NiBi6O20P4 (P-1), at 300 K | ML-r2SCAN meta-GGA | lattice thermal conductivity κl in the absence of isotopic disorder 1.19 W/(m·K)